Surrogate-model predictions

Crystal; Theory; Remark; W_sep [J m-2]
I-43d Bi4Ge3O12(110) on R-3m CdCN2(01-12); ML-estimated r²SCAN+rVV10; -; 0.76
Im-3m V(100) on Fm-3m Pt(111); ML-estimated r²SCAN+rVV10; -; 5.63
TiTe2(0001) (P-3m1) on an AgScO2(0001) (R-3m) substrate; ML-estimated r²SCAN+rVV10; this method failed a lab check: work of separation; 1.02
V3Sn(111) (Pm-3n) on a Mo3Ge(111) (Pm-3n) substrate; ML-estimated r²SCAN+rVV10; -; 5.78